Machine-learning estimates, not calculations

estimated r2SCAN+rVV10 run on I4/mcm V₅Si₃ (110)/Fm-3m Ni (111) interface finished: work of separation per unit area = 4.67 J m⁻²
estimated r2SCAN+rVV10 run on Pnma Ru₂Si (010)/Fm-3m BaF₂ (110) interface (remark: this method failed a lab check: work of separation) finished: work of separation per unit area = 0.6 J m⁻²
estimated r2SCAN+rVV10 run on P6₃/mmc Zn (0001)/Fm-3m Li₂Te (110) interface (remark: this method failed a lab check: work of separation) finished: work of separation per unit area = 0.49 J m⁻²
estimated r2SCAN+rVV10 run on Fm-3m Rb₂PtCl₆ (100)/Pna2₁ BeSiN₂ (010) interface finished: work of separation per unit area = 0.41 J m⁻²
estimated r2SCAN+rVV10 run on P6/mmm TaB₂ (0001)/R-3m CsICl₂ (10-11) interface (remark: this method failed a lab check: work of separation) finished: work of separation per unit area = 2.17 J m⁻²
estimated r2SCAN+rVV10 run on I4/mmm WSi₂ (001)/Fd-3m Pd₁₃Te₃ (100) interface finished: work of separation per unit area = 3.94 J m⁻²
estimated r2SCAN+rVV10 run on P6/mmm MgB2(10-10) on P42/mnm V8N(100) finished: work of separation per unit area = 6.24 J m⁻²
estimated r2SCAN+rVV10 run on Im-3m Li (110)/P-4m2 InGaAs₂ (112) [zincblende (110)] interface (remark: this method failed a lab check: work of separation) finished: work of separation per unit area = 1.73 J m⁻²
estimated r2SCAN+rVV10 run on Fm-3m ThN (110)/P6₃/mmc NiSb (10-11) interface finished: work of separation per unit area = 2.74 J m⁻²
estimated r2SCAN+rVV10 run on I4/mmm Pt2Si(112) on Cmcm ZrGe2(021) finished: work of separation per unit area = 2.34 J m⁻²
estimated r2SCAN+rVV10 run on Im-3m K (100)/Pnma GdGaO₃ (001) interface (remark: this method failed a lab check: work of separation) finished: work of separation per unit area = 0.74 J m⁻²
estimated r2SCAN+rVV10 run on Fm-3m Rh₂P (100)/Pmc2₁ AlInN₂ (110) [wurtzite (10-10)] interface (remark: this method failed a lab check: work of separation) finished: work of separation per unit area = 2.97 J m⁻²
estimated r2SCAN+rVV10 run on Fd-3m Si (110)/R-3m CaCN₂ (11-20) interface finished: work of separation per unit area = 1.14 J m⁻²
estimated r2SCAN+rVV10 run on P63/mcm Hf5Al3N(0001) on I4/mmm MoSi2(110) finished: work of separation per unit area = 3.59 J m⁻²
estimated r2SCAN+rVV10 run on P-3m1 Pr2O2S(01-11) on R3c BiAlO3(11-20) finished: work of separation per unit area = 1.34 J m⁻²
estimated r2SCAN+rVV10 run on P4/mmm FeNi (001)/Fm-3m TiN (100) interface finished: work of separation per unit area = 2.98 J m⁻²